compound & symmetry & functional & result \\
\hline
rhombohedral Y$_8$Ge$_3$Ga$_4$S & No. 166 & ML-r2SCAN+rVV10 & absorptive part ε$_2$ of the interband dielectric function averaged from 800 to 2500 nm 26.1 \\
hexagonal GdPdIn & No. 189 & ML-DFT-r2SCAN & volume-normalized absorption cross section of a small nanosphere in water (700–1350 nm) 6.05 μm²/μm³ \\